# Neural-network predictions for known or invented materials (not calculations)

ML-HSE06+SOC run on interface of AlSb₀.₇₅P₀.₂₅ with In₀.₈₇₅Ga₀.₁₂₅As₀.₆₂₅P₀.₃₇₅ (substrate: InP(001)) (remark: this method failed a lab check) finished: CBM of In₀.₈₇₅Ga₀.₁₂₅As₀.₆₂₅P₀.₃₇₅ relative to AlP₀.₂₅Sb₀.₇₅ = -0.81 eV
ML-r2SCAN meta-GGA run on Zr₅MoZn₄ (Pmmm), (001) facet finished: electron work function = 4.04 eV
ML-r²SCAN+U and HSE06 run on Ta₃Mn₄Ga₃Ge₂S₆O₁₂ (R3) finished: static dielectric constant κ = 14.2
ML-r2SCAN meta-GGA run on Co₃Ni₃HgSb₄As₂ (Pmm2) finished: heat of formation = -0.12 eV/atom
ML-RPBE run on TcSi₂As₃ (Cc), (010) facet finished: COOH adsorption energy (RPBE) = -0.69 eV
ML-r²SCAN+rVV10 run on CuZn(110)/monolayer SnO contact finished: energy per unit area to separate the interface into unrelaxed slabs = 0.91 J m-2
ML-r2SCAN meta-GGA run on Mo (P4₁32), dilute limit of Te doping finished: ΔH_sol (elemental solute reference) = 1.09 eV
ML-RPBE run on Li₂Mg₃BeAl₂Te₈ (I-4m2), (100) facet finished: RPBE ΔE_ads(*N) = 0.99 eV